Predictions of a model fitted to DFT for possibly hypothetical materials (not simulated directly).

1. BaGe₆ on a ZnO(0001) substrate: ML-r2SCAN with HSE06 band edges (remark: this method failed a lab check) Schottky barrier to the conduction band -0.90 eV
2. Pd₂B on a 4H-SiC(0001) substrate: ML-r2SCAN with HSE06 band edges (remark: this method failed a lab check) Schottky barrier to the conduction band 1.57 eV
3. TaIr on an InP(110) substrate: ML-r2SCAN with HSE06 band edges (remark: this method failed a lab check) Schottky barrier to the conduction band 0.27 eV
4. NbGa₃ on a ZnSe(110) substrate: ML-r2SCAN with HSE06 band edges (remark: this method failed a lab check) Schottky barrier to the conduction band 0.86 eV
5. Ru₂P on a Si(110) substrate, with In segregated at the interface: ML-r2SCAN with HSE06 band edges (remark: this method failed a lab check) Schottky barrier to the conduction band 0.55 eV
6. WNi₄ on a 4H-SiC(000-1) substrate: ML-r2SCAN with HSE06 band edges (remark: this method failed a lab check) Schottky barrier to the conduction band 1.33 eV
7. RhSn on InP(110): ML-r2SCAN with HSE06 band edges (remark: this method failed a lab check) Schottky barrier to the conduction band 0.37 eV
8. V₂H on a 3C-SiC(110) substrate: ML-r2SCAN with HSE06 band edges (remark: this method failed a lab check) Schottky barrier to the conduction band 0.40 eV
9. RuB2 on InGaP2(001): ML-r2SCAN with HSE06 band edges (remark: this method failed a lab check) Schottky barrier to the conduction band 0.82 eV
10. RhGe on Si(110): ML-r2SCAN with HSE06 band edges (remark: this method failed a lab check) Schottky barrier to the conduction band 0.61 eV
11. LuB₂ on an InAlP₂(110) substrate: ML-r2SCAN with HSE06 band edges (remark: this method failed a lab check) Schottky barrier to the conduction band 1.02 eV
12. Ta₂B on an InAlAs₂(001) substrate: ML-r2SCAN with HSE06 band edges (remark: this method failed a lab check) Schottky barrier to the conduction band 0.58 eV
13. NiP₃ on a Si(110) substrate, with Mo segregated at the interface: ML-r2SCAN with HSE06 band edges (remark: this method failed a lab check) Schottky barrier to the conduction band 0.31 eV
14. PtSn₄ on a diamond(110) substrate: ML-r2SCAN with HSE06 band edges (remark: this method failed a lab check) Schottky barrier to the conduction band 4.19 eV
15. Ni₂In on a Ge(100) substrate: ML-r2SCAN with HSE06 band edges (remark: this method failed a lab check) Schottky barrier to the conduction band 0.57 eV
16. HfGe₂ on a SiGe(100) substrate: ML-r2SCAN with HSE06 band edges (remark: this method failed a lab check) Schottky barrier to the conduction band 0.62 eV